Learned estimates of DFT results for known or invented materials (not simulated directly)

Calculations on SiTeO4 (P2/c) with ML-r2SCAN yield an elastic shear modulus of 36 GPa.
With ML-r2SCAN, we obtain for HgSiS3 (Pnma) a B_0 of 24 GPa.